# ML estimates

CaO6TiY2 (P2_1/c) was studied in ML-r2SCAN, with HSE06's ε∞, where its static dielectric constant equals 30.3.

Within ML-r2SCANh, CaGa3N3 (R3m) is found to have a static dielectric constant of 13.4.

Within ML-DFT (r2SCAN), AsFrO6Te (P312) is found to have a static dielectric constant of 7.5.

Within ML-DFT (r2SCAN), Cs2F3Li (C2/m) is found to have a static dielectric constant of 8.1.

Be6Cd2TeSe7 (P-4b2) was studied in ML-DFT (r2SCAN), where its static dielectric constant equals 8.5.

Cu2GeF8 (C2/m) was studied in ML-r2SCAN+U and HSE06, where its static dielectric constant equals 6.20.

Within ML-DFT (r2SCAN), KAlO2 (potassium aluminate) (P4_12_12) is found to have a static dielectric constant of 8.0.

Within ML-DFT (r2SCAN), CaMg5N6S2Ta2 (P-1) is found to have a static dielectric constant of 19.4.

Within ML-r2SCAN+U and HSE06, Cl6NbZn (P-1) is found to have a static dielectric constant of 7.3.

LaYZrSe5 (I222) was studied in ML-DFT (r2SCAN), where its static dielectric constant equals 25.6.

Within ML-r2SCAN and r2SCAN+rVV10, Ba3Br2S4 (C2/c) is found to have a static dielectric constant of 8.9.

Cr2O6Zn (P-1) was studied in ML-r2SCAN+U and HSE06, where its static dielectric constant equals 10.9.

As2BaCu3LaO11 (R-3) was studied in ML-r2SCAN+U and HSE06, where its static dielectric constant equals 15.9.

Br9Ca18O38Rb7 (I-42m) was studied in ML-DFT (PBEsol), where its static dielectric constant equals 12.2.

Ca3O4Zn (P-1) was studied in ML-r2SCANh, where its static dielectric constant equals 16.7.

Cs2MnCl4 (cesium tetrachloromanganate(II)) (Pnma) was studied in ML-r2SCAN+U+rVV10 and HSE06, where its static dielectric constant equals 6.48.

Within ML-r2SCAN+U, with HSE06's ε∞, FeLi2O8Rh2Sb (P1) is found to have a static dielectric constant of 11.3.

Within ML-r2SCAN+U and HSE06, Ca2Np3O13Zr3 (C2/m) is found to have a static dielectric constant of 23.5.

NaYSiO4 (P21/c) was studied in ML-DFT (r2SCAN), where its static dielectric constant equals 8.8.

Ag2F5Fe (Immm) was studied in ML-r2SCAN+U and HSE06, where its static dielectric constant equals 8.5.

Within ML-r2SCAN+rVV10, CaTe (calcium telluride) (P6_422) is found to have a static dielectric constant of 12.7.

CoO8SbSr4 (Cmmm) was studied in ML-r2SCAN+U, where its static dielectric constant equals 18.2.

Within ML-r2SCAN and HSE06, Gd3Fe5O12 (P-1) is found to have a static dielectric constant of 20.1.

C13H19ClO3 (P-1) was studied in ML-r2SCAN+U, with HSE06's ε∞, where its static dielectric constant equals 3.65.

FeO3Sb (P2_1/c) was studied in ML-r2SCAN+D4, where its static dielectric constant equals 17.9.

Ca6STe5 (C2/m) was studied in ML-r2SCAN and r2SCAN+rVV10, where its static dielectric constant equals 11.9.

Within ML-r2SCAN and r2SCAN+rVV10, HfP2Se6 (R3) is found to have a static dielectric constant of 9.9.

Within ML-DFT (r2SCAN), AsGaO3 (Pcca) is found to have a static dielectric constant of 15.9.

Ba2GdInS2Se3 (Cmc2_1) was studied in ML-r2SCAN and r2SCAN+rVV10, where its static dielectric constant equals 12.8.

ordered Zr0.5Ti0.5S2 (Cmce) was studied in ML-DFT (r2SCAN), where its static dielectric constant equals 73.

Within ML-DFT (r2SCAN), Sr3Y2MoO9 (C2/c) is found to have a static dielectric constant of 33.4.

Ca2O6TaTm (Imm2) was studied in ML-DFT (r2SCAN), where its static dielectric constant equals 28.6.